Surrogate-model predictions

cubic Y2O3 in Ia-3, Si at a site normally held by Y paired with the Mg_Y substitutional defect at nearest-neighbour distance by ML-predicted HSE06 (remark: shallow levels aren't counted) -> ε(+1/0) measured down from the conduction band edge 4.53 eV